Machine-learning estimates, not calculations

Cmcm Nb2B3(010) on Fm-3m NaI(100) / ML-predicted r²SCAN+rVV10 (remark: this method failed a lab check: work of separation) / work per unit area to separate the interface into two free surfaces: 0.69 J m-2
fcc Au(111)/marcasite-type NiSb$_2$(110) junction / ML-predicted r²SCAN+rVV10 / work per unit area to separate the interface into two free surfaces: 1.96 J m-2